Rough figures, taken from calculations and perturbed at random

compound  space group  case  theory  remark  result
3C-SiC  -  vacancy of C next to a vacancy of Si  approximate HSE06  v_Si can rearrange into a lower defect  stabilization energy of the pair in v_C(0) + v_Si(-1) → v_C–v_Si(-1) 3.29 eV
β-Ga2O3  C2/m  Be on Ga's site next to a vacancy of Ga  approximate HSE06  Be_Ga–v_Ga(0) can rearrange into a lower defect; Be_Ga–v_Ga can rearrange into a lower defect; v_Ga(+1) can rearrange into a lower defect; the host may rearrange around v_Ga(+1); v_Ga can rearrange into a lower defect  complex binding energy, Be_Ga(-1) + v_Ga(+1) → Be_Ga–v_Ga(0) 0.3 eV
wurtzite AlN  -  extra, interstitial N atom paired with an extra, interstitial N atom  approximate HSE06  -  (+1/0) level measured from the valence band maximum 2.88 eV
diamond cubic Si  -  As_Si-Si_i pair  approximate HSE06  As_Si–Si_i(0) has rearranged away from the named sites  binding energy (positive if they attract) (between neutral defects) 0.55 eV
zinc-blende InP  F-43m  S on P's site next to Si on In's site  approximate HSE06  -  binding energy for all-neutral constituents -0.65 eV
GeO2  P3121  diffusing As interstitials carrying total charge -1, α-quartz  approximate r2SCAN  -  rate-limiting migration barrier (at least along [0 0 1]) 1.59 eV
HfZrO4  Pc  first-neighbour pair formed by the Ga-on-Hf substitution and the Y_Zr substitutional defect, an ordered alloy  approximate HSE06  -  E(0/-2) − E_VBM 1.53 eV
α-quartz SiO2  P3221  nearest-neighbor pair of an O_i interstitial and an oxygen interstitial  approximate HSE06  -  binding energy associated with O_i(0) + O_i(0) → O_i–O_i(0) 1.94 eV
monoclinic HfO2  P21/c  nearest-neighbour pair of one Lu atom in place of a host Hf atom and the W-on-Hf substitution  approximate HSE06  -  energy of the -1/-2 transition above the valence band top 5.55 eV
cubic Y2O3  -  vacant O site  approximate HSE06  at or just beyond a band edge in HSE06  transition level below conduction band (-1/-2) 0.39 eV
wurtzite GaN  -  Fe_Ga-Sc_Ga pair  approximate HSE06  -  0/-1 charge-state transition energy above the VBM 3.01 eV
zinc-blende ZnTe  -  P on Te's site next to interstitial H  approximate HSE06  -  binding energy when E_F lies at mid-gap 1.08 eV
La2O3  P-3m1  Hf in interstitial configuration carrying total charge +2, hexagonal, unpaired electrons: 2  approximate r2SCAN  The lowest form's or the saddle's largest moves, in the smaller cell and then in HSE06, add up to over 0.8 Å, so HSE06's value is less sure  activation energy for migration (within the (0 0 1) plane) 1.41 eV
zinc-blende GaAs  -  single Cu atom replacing Ga and a single As vacancy side by side  approximate HSE06  the host may rearrange around Cu_Ga–v_As(-3); v_As can rearrange into a lower defect  energy released by the reaction Cu_Ga(-2) + v_As(-1) → Cu_Ga–v_As(-3) 0.33 eV
α-Al2O3  -  Cl_O-Si_Al pair  approximate HSE06  -  binding energy (positive if they attract) (Cl_O(+1) + Si_Al(+1) → Cl_O–Si_Al(+2)) -0.55 eV
wurtzite ZnO  P63mc  Al atom occupying a Zn site next to a H_i interstitial  approximate HSE06  -  binding energy (positive if they attract) (Al_Zn(+1) + H_i(+1) → Al_Zn–H_i(+2)) -0.91 eV